Properties predicted by machine learning

ML-HSE gives Rb3Nb3O6(LaO3)2 (P31m) an estimated bandgap of 4.29 eV.